Task: estimate the ML-r²SCAN result for orthorhombic In3WO6 [Amm2].
Answer: N(EF) 0.082 per eV per atom

Q: What does ML-r²SCAN give for orthorhombic Mn2Ga5Mg5 [Cmcm]?
A: The N(EF) is 0.337 per eV per atom.